Crystal  Space group  Case  Functional  Remark  Result
tetragonal CuGaSe2 (copper gallium selenide)  I-42d  (110) surface plane, from the bulk band edges  ML-r2SCAN  -  valence band maximum below the vacuum level 5.06 eV
CaMg2Ga2N4  Cm  -  ML-r2SCANh  -  ε_∞ 5.10
monoclinic Ce3 Fe3 Mn1 O13 Ta1  P21/m  -  ML-r2SCAN+U+rVV10  -  G 74 GPa
β-(Al0.375Ga0.625)2O3/β-Al0.75In0.5Ga0.75O3 heterostructure, pseudomorphic on β-Al1.25In0.5Ga0.25O3(001)  -  -  an ML model of a dielectric-dependent hybrid + SOC  this method failed a lab check  E_c(β-Al0.75In0.5Ga0.75O3) - E_c(β-Al0.75Ga1.25O3) -0.53 eV
InGaAs (In content 56.25%)/GaAs heterostructure, pseudomorphic on In0.375Ga0.625As(001)  -  -  ML-HSE06 + SOC  this method failed a lab check  E_c(GaAs) - E_c(In0.5625Ga0.4375As) 0.29 eV
rhombohedral B1 In1 O3  R-3c  Si substitutional on B (SiB)  ML-r2SCAN with HSE06 band edges  further charges may be stable  charge-state transition level (+/0) referenced to the VBM 4.42 eV
monoclinic As1 O3 Ru1  P21/c  -  ML-r2SCAN+D4  -  static ε_r 11.3
a-Si–Pb–O (29.3 at.% Si, 6 at.% Pb and 64.7 at.% O)  -  -  ML-r2SCAN with HSE06's shift  a learned potential made the glass; this method failed a lab check  estimated Tauc-plot optical bandgap 5.03 eV